Calculated results with some random noise added

At the approximate HSE06 level, a complex of Ti substituting for Hf and interstitial F in baddeleyite-type hafnium(IV) oxide (remark: Ti_Hf–F_i can rearrange into a lower defect) shows a (2−/−) defect level above the top of the valence band of 4.01 eV.